Estimated by a model fitted to DFT

compound	symmetry	case	method	remark	result
monoclinic ZrO2	P21/c	Mg on Zr's site next to interstitial Cu	ML-HSE06	shallow levels aren't counted	(2+/+) level relative to the valence band maximum 0.67 eV
zinc-blende SeZn	-	nearest-neighbor Cl$_{Se}$–Co$_{i}$ pair	ML-predicted HSE06	shallow levels aren't counted	(2+/+) level relative to the valence band maximum 1.95 eV
GaInO$_{4}$Zn	P2/m	nearest-neighbor Re$_{In}$–Y$_{Zn}$ pair, ordered alloy phase	ML-HSE06	shallow levels aren't counted	(4+/3+) level relative to the valence band maximum 1.43 eV
beta-Ga$_{2}$O$_{3}$	-	nearest-neighbor La$_{Ga}$–Li$_{Ga}$ pair	ML-estimated HSE06	shallow levels aren't counted	(+/0) level relative to the valence band maximum 1.17 eV